Predictions of a model fitted to DFT for possibly hypothetical materials.

ML-r²SCAN run on Co2Fe4TeSe5 (Pm), neutral Co vacancy, Co-rich finished: formation energy = 0.64 eV
ML-HSE run on Mn2SiO5 (Imm2), (010) surface, from the bulk band edges finished: ionization potential = 7.93 eV
ML-r2SCAN+rVV10 run on Pr2Rb3Te2F5 (C2, No. 5) finished: electron effective mass = 1.09 m_e
ML-HSE run on Ni5P6TeO24 (R3, No. 146) finished: estimated band gap = 0.40 eV
ML-r2SCAN+rVV10 run on tetragonal AlGaAs2(112) [zincblende (110)]/cubic BaSnO3(100) (remark: this method failed a lab check) finished: work of separation = 1.34 J/m²
ML-r2SCAN+rVV10 with HSE06 band edges run on K(110)/zircon-type YVO4(100) interface finished: electron barrier = 0.07 eV
an ML model of a learned potential run on amorphous Si0.5Ti0.38Y0.12O1.94 finished: density = 3.19 g/cm³
ML-r2SCAN+U run on ZnBaGe2O6 (C2/c, No. 15) (remark: without LO-TO splitting) finished: highest zone-center phonon = 855 cm-1
ML-r2SCAN+rVV10 run on amorphous P22Se78 (remark: a learned potential made the glass) finished: Young's modulus = 13.4 GPa
ML-r²SCAN run on (111) CoFe3 surface (P4/mmm, No. 123) finished: surface energy = 2.81 J/m2
ML-r²SCAN run on Ba12In3Co7Bi3P25 (C2/c) finished: plasma frequency = 1.16 eV
ML-r2SCAN+rVV10 with HSE06 band edges run on CuPd(110)/rock salt-type LiF(110) interface finished: electron barrier = 6.25 eV
ML-r²SCAN run on SrBaLiPSe (P4/nmm, No. 129) finished: electronic permittivity by r2SCAN = 6.18
ML-GGA-PBEsol run on NiScB2 (Cmcm, No. 63) finished: resistivity at 300 K = 15.4 μΩ cm
ML-r2SCAN+rVV10 run on AlAsSe4 (I-4, No. 82) finished: electron effective mass = 0.64 m_e
ML-r2SCAN with HSE06 band edges run on 3C-SiC(110)–Ni4B3 interface (remark: this method failed a lab check) finished: electron barrier = 0.61 eV
ML-r²SCAN run on HfTiC (F-43m), C and Hf on each other's sites, charge: 0 finished: energy to exchange two nearby atoms = 11.80 eV
an ML model of a dielectric-dependent hybrid + SOC run on AgNbO3/KTaO3 on NdGaO3(001) (remark: this method failed a lab check) finished: electron barrier from the first layer into the second = 0.62 eV
ML-r²SCAN run on GaSb(110)–NbCr2 interface finished: interface energy = 0.79 J/m²
ML-r²SCAN run on RuMnLaSb (F-43m, No. 216) finished: shear modulus = 26.0 GPa
ML-r²SCAN run on Pd3MgY3 (Cmcm, No. 63) finished: resistivity at 300 K = 46.1 μΩ cm
ML-r²SCAN run on (100) InLu3N surface (Pm-3m, No. 221) finished: work function = 3.28 eV
ML-r2SCAN+rVV10 run on hexagonal TaS2(0001)/monoclinic LaVO4(001) (remark: this method failed a lab check) finished: work of separation = 0.34 J/m²
ML-r2SCAN+rVV10 run on Co(10-10)–monolayer GeS interface finished: unrelaxed work of separation = 2.93 J/m²
ML-r2SCAN+rVV10 with HSE06 band edges run on VN(100)–monolayer SnSe2 interface (remark: this method failed a lab check) finished: electron barrier = 0.04 eV
ML-r2SCAN with HSE06 band edges run on ZnSe(110)–Pt3Pb interface (remark: this method failed a lab check) finished: electron barrier = 1.14 eV
ML-r²SCAN run on Rb2Ni2Si2O7 (P-31m), (10-10) surface finished: ionization potential = 3.42 eV
ML-r²SCAN run on YbSiF7 (P2_1, No. 4) finished: formation energy = -3.70 eV/atom
ML-r2SCAN+rVV10 run on Au(110)–monolayer PtTe2 interface finished: unrelaxed work of separation = 1.11 J/m²
ML-r²SCAN run on RhTi4Mg12Y2 (P2/c, No. 13) finished: formation energy = -0.07 eV/atom
ML-r²SCAN run on LuSeO5 (P-1, No. 2) finished: shear modulus = 26.1 GPa
ML-r²SCAN run on PrTiGe (P-62m) finished: plasma frequency = 1.53 eV